Surrogate-model predictions for possibly hypothetical materials (not calculations):

intermetallic Rh2Pt8Au [C2/m, #12] by ML-r2SCAN -> cohesive energy with spin-orbit coupling 5.04 eV/atom
Na2VI2Br4 [C2/m, #12] by ML-r2SCAN+rVV10 -> cohesive energy with spin-orbit coupling 2.82 eV/atom
aluminum iridium fluoride (Al2IrF6) [C2/m, #12] by ML-r2SCAN -> cohesive energy with spin-orbit coupling 5.06 eV/atom
yttrium gallium telluride (Y5Ga2Te4) [C2/m, #12] by ML-r2SCAN+rVV10 -> cohesive energy with spin-orbit coupling 4.63 eV/atom